# Properties predicted by machine learning for real and hypothetical materials

When SrBi2O6 in P-31m is calculated with ML-r²SCAN, the bulk elastic modulus is 84 GPa.
When orthorhombic Tl2TcAt2F4 in Pca21 is calculated with ML-r²SCAN+rVV10, the formation energy from the elements is -1.6 eV atom⁻¹.
When Nb(110) on a MoN(10−10) substrate is calculated with ML-r²SCAN+rVV10 (remark: this method failed a lab check), the work of separation is 4.2 J/m².
We ran ML-HSE06 on a substitutional gadolinium impurity at the germanium site in antiperovskite Sr3GeO in Pnma (remark: further charges may be stable; 4f levels left out) and found that its (+/0) donor level above the valence band is 0.3 eV.
When orthorhombic CsRb2MgCl5 in Immm is calculated with ML-r²SCAN, the high-frequency dielectric constant ε∞ (r2SCAN) is 2.5.
When a neutral Sc vacancy in Sc3Al2Zn4Ni3 in Pbca (Sc-rich) is calculated with ML-r²SCAN, the ΔEf is 2.9 eV.
When monoclinic SrFeSbO5 in C2/c is calculated with ML-r²SCAN+U and HSE06, the high-frequency dielectric constant is 3.7.
When the (10-17) facet of rhombohedral Y2Co7 in R-3m is calculated with ML-r²SCAN, the specific surface energy is 1.8 J/m².